Machine-learning estimates, not calculations

Compound	System	Theory	Result
rutile TiO2	C occupying one O site and O on the Ti sublattice on neighbouring sites	surrogate HSE06	binding energy (positive if they attract) (C_O(+4) + O_Ti(0) → C_O–O_Ti(+4)) 2.75 eV
litharge-type SnO	interstitial Cl next to a Co interstitial	surrogate HSE06	fixed-charge binding energy for Cl_i(-1) + Co_i(+1) → Cl_i–Co_i(0) 0.65 eV